Rough figures, taken from calculations and perturbed at random

Crystal & Case & Functional & Remark & 0/-2 ionization level above the VBM [eV] \\
\hline
monoclinic HfO2 & Al on Hf's site next to interstitial F & approximate HSE06 & Al_Hf–F_i(0) can rearrange into a lower defect; Al_Hf–F_i can rearrange into a lower defect & 2.19 \\